Surrogate-model predictions

Task: estimate the ML-predicted r2SCAN+rVV10 result for a film of hexagonal CdSe(112̄0) on rhombohedral Bi₂Te₂S(0001).
Answer: work of separation 0.21 J/m2

Task: estimate the ML-predicted r2SCAN+rVV10 result for a film of tetragonal SrGa₄(112) on β-Mo₂N(001).
Answer: work of separation 2.58 J/m2

Q: What does ML-predicted r2SCAN+rVV10 give for a Sr(111) coating on molybdenum disilicide-structured MoSi₂(110) (remark: this method has passed no lab check, and failed one on pairs that react)?
A: The work of separation is 1.64 J/m2.

Task: estimate the ML-predicted r2SCAN+rVV10 result for a film of tetragonal CoPt(001) on trigonal PtSe₂(0001).
Answer: work of separation 1.92 J/m2

Task: estimate the ML-predicted r2SCAN+rVV10 result for a film of cubic TaIr₃(111) on TaN(101̄0) [P6̄m2].
Answer: work of separation 3.13 J/m2

Q: What does ML-predicted r2SCAN+rVV10 give for a film of tetragonal Ni₃P(100) on orthorhombic PtGeSe(010) (remark: this method failed a lab check: work of separation)?
A: The work of separation is 1.93 J/m2.

Q: What does ML-predicted r2SCAN+rVV10 give for a film of hexagonal SrAgP(101̄2) on rhombohedral RbLaO₂(0001)?
A: The work of separation is 0.23 J/m2.

Q: What does ML-predicted r2SCAN+rVV10 give for a film of cubic Ge(111) on rhombohedral RbYS₂(0001)?
A: The work of separation is 0.3 J/m2.

Task: estimate the ML-predicted r2SCAN+rVV10 result for a film of orthorhombic Ca₂Si(100) on trigonal Ho₂O₂Se(0001).
Answer: work of separation 0.82 J/m2

Q: What does ML-predicted r2SCAN+rVV10 give for a film of B2 TbMg(111) on pyrite-type PdSb₂(111)?
A: The work of separation is 2.96 J/m2.

Q: What does ML-predicted r2SCAN+rVV10 give for a film of cubic LiBr(100) on pyrochlore La₂Sn₂O₇(100)?
A: The work of separation is 0.61 J/m2.

Q: What does ML-predicted r2SCAN+rVV10 give for P-31m Li2ZrF6(10-10) on C2/c LiTa3O8(010)?
A: The work of separation is 1.08 J/m2.

Q: What does ML-predicted r2SCAN+rVV10 give for Pnma ZrPtGe(001) on Pm-3m TmIn3(100)?
A: The work of separation is 2.84 J/m2.

Q: What does ML-predicted r2SCAN+rVV10 give for a film of cubic YB₆(111) on monoclinic MoO₂(010)?
A: The work of separation is 2.21 J/m2.

Q: What does ML-predicted r2SCAN+rVV10 give for a film of tetragonal InGaAs₂(001) [zincblende (100)] on monoclinic Ga₂O₃(100)?
A: The work of separation is 0.63 J/m2.

Q: What does ML-predicted r2SCAN+rVV10 give for a film of hexagonal MnBi(101̄0) on hexagonal MoSe₂(0001) (remark: this method failed a lab check: work of separation)?
A: The work of separation is 0.29 J/m2.